Estimated by a model fitted to DFT

Cs2P3(111)/CuInSe2(101) interface by estimated r²SCAN+rVV10 → ideal work of separation 0.5 J/m^2
TiTc(110)/Nd(0001) interface by estimated r²SCAN+rVV10 → ideal work of separation 3.2 J/m^2
I41/amd Mo2N(100) on Cmcm NiB(010) by estimated r²SCAN+rVV10 → ideal work of separation 4.13 J/m^2
Po(100)/Ca3VN3(001) interface by estimated r²SCAN+rVV10 (remark: this method failed a lab check: work of separation) → ideal work of separation 1.29 J/m^2
VB(111)/In(110) interface by estimated r²SCAN+rVV10 → ideal work of separation 2.09 J/m^2
YCu5(10-10)/Zn2V2O7(021) interface by estimated r²SCAN+rVV10 (remark: this method failed a lab check: work of separation) → ideal work of separation 2.35 J/m^2
R-3m GeSb2Te4(0001) on C2/c SrSiO3(10-1) by estimated r²SCAN+rVV10 → ideal work of separation 0.29 J/m^2
Pm-3m NdB6(111) on Pm-3m TmAu(110) by estimated r²SCAN+rVV10 → ideal work of separation 2.18 J/m^2